Surrogate-model predictions

monoclinic HfO2 (P21/c), Be on the Hf sublattice next to the Hf vacancy | ML-estimated HSE06 | energy gain upon Be_Hf(-2) + v_Hf(-3) → Be_Hf–v_Hf(-5): 0.03 eV